Please note that all values here are machine-learned estimates of the indicated method's results, not actual calculations or measurements. Some random noise has been added.

Modelling a complex of the P_O substitutional defect and a single Ta atom replacing Al at nearest-neighbour separation in α-Al2O3 with ML-predicted HSE06, one finds that the binding energy (energy released when two neutral defects form a neutral pair) is 5.34 eV.
For one Ag atom in an interstitial position with one Ni atom in an interstitial position as its nearest neighbour in bulk 2H-WSe2, the binding energy (energy released when two neutral defects form a neutral pair) expected from ML-predicted HSE06 is 0.60 eV.
The ML-predicted HSE06 functional places the defect binding energy (pair and separate parts all uncharged, positive means bound) for an extra Au atom between lattice sites paired with Au substituting for Ce at nearest-neighbour distance in CeO2 (Fm-3m) at 2.9 eV.
The entry for the nearest-neighbour configuration of the Ni_In substitutional defect and one P atom in place of a host O atom in In2O3 (remark: all defects neutral) records the ML-predicted HSE06 pairwise binding energy as 1.5 eV.
For the Si-on-Ga substitution and B at an interstitial site in adjacent positions in the InGaZnO4 (P2/m) lattice, the pair binding energy (energy of the isolated neutral defects minus that of the neutral pair) at the ML-predicted HSE06 level of theory is about -0.66 eV.
Entry for the 1NN complex of an interstitial Ru atom with Al at a site normally held by La in hexagonal La2O3 (remark: all defects neutral): ML-predicted HSE06 defect-defect binding energy = 1.8 eV.
Going by ML-predicted HSE06, the pair binding energy (energy of the isolated neutral defects minus that of the neutral pair) for the 1NN complex of Al at an interstitial site with a single C atom replacing O in Y2O3 (Ia-3) should be 6.2 eV.
Within ML-predicted HSE06, the binding energy (neutral pair relative to its separate neutral parts, positive if bound) for an interstitial S atom adjacent to Sb occupying one C site in SiC (P63mc) comes to 2.65 eV.
For the first-neighbour pair formed by the Br_S substitutional defect and Sr substituting for W in monolayer WS2, ML-predicted HSE06 gives the binding energy (cost of moving the two defects far apart, all species neutral) as about 2.53 eV.
Question: For vanadium occupying one Ti site next to the Mo interstitial in tetragonal SrTiO3, what is the association energy (energy released on pairing, with all species neutral) in ML-predicted HSE06? Answer: about 1.13 eV.
Turning to ZrO2 (P21/c) containing interstitial Ni and an interstitial O atom as nearest neighbours, the ML-predicted HSE06 pairing energy (isolated neutral defects minus neutral pair, positive if bound) amounts to about 2.9 eV.
